Estimates for ideal, clean interfaces

Crystal	Method	W$_{sep}$ [J/m²]
F-43m ScPtSb(110) on I-42d CuAlSe2(110)	estimated r2SCAN+rVV10	0.99